Machine-learning estimates, not calculations

[ML-r2SCAN] 4H-SiC, interstitially diffusing Ca [+2]: migration barrier = 2.42 eV
[ML-estimated HSE06] La2O3 in P-3m1, vacancy-mediated Ta diffusion, hexagonal, on La's site, paired with a vacancy of La, charge -2: migration barrier = 1.91 eV